{"compound": "BiAsO4", "space_group": "P-1", "method": "ML-r2SCAN meta-GGA", "direction-averaged phonon thermal conductivity of the isotopically pure crystal at 300 K from the Boltzmann transport equation with r2SCAN [W/(m·K)]": 1.46}
{"compound": "SbGaSn2Te6", "space_group": "P-1", "system": "temperature: 300", "method": "ML-r²SCAN+rVV10", "direction-averaged phonon thermal conductivity of the isotopically pure crystal at 300 K from the Boltzmann transport equation with r2SCAN [W/(m·K)]": 0.68}